Surrogate-model predictions for real and hypothetical materials (not calculations):

When Ga2Ru15Ta6V4Zn8 (C2/m) is calculated with ML-r2SCAN, the Drude plasma frequency is 2.14 eV.

When Ga4PdTb (P-6m2) is calculated with ML-r2SCAN, the Drude plasma frequency is 4.26 eV.

When Li3CuSi9Ni4Mo3 (Pbcm) is calculated with ML-r2SCAN, the Drude plasma frequency is 2.33 eV.

We ran ML-r2SCAN+rVV10 on SnYb (Pmma) and found that its Drude plasma frequency is 2.92 eV.

We ran ML-r2SCAN on B2Pb2Ta (P4/mbm) and found that its Drude plasma frequency is 4.92 eV.

We ran ML-r2SCAN+rVV10 on MgSr3Te2 (Immm) and found that its Drude plasma frequency is 1.63 eV.

We ran ML-r2SCAN on In3IrPdSc3Zn (P-6) and found that its Drude plasma frequency is 3.64 eV.

We ran ML-r2SCAN on Ag3Ge5Rh6Zr6 (P-62m) and found that its Drude plasma frequency is 2.38 eV.

When Al3CuTi2 (R-3m) is calculated with ML-r2SCAN, the Drude plasma frequency is 3.41 eV.

We ran ML-r2SCAN on ordered Sr3LaAl0.75Ga0.25Au3 (Pmm2) and found that its Drude plasma frequency is 2.27 eV.

We ran ML-r2SCAN+rVV10 on Ti3NbSe8 (P21) and found that its Drude plasma frequency is 1.85 eV.

We ran ML-r2SCAN on Ga5Mg2 (C2/c) and found that its Drude plasma frequency is 6.30 eV.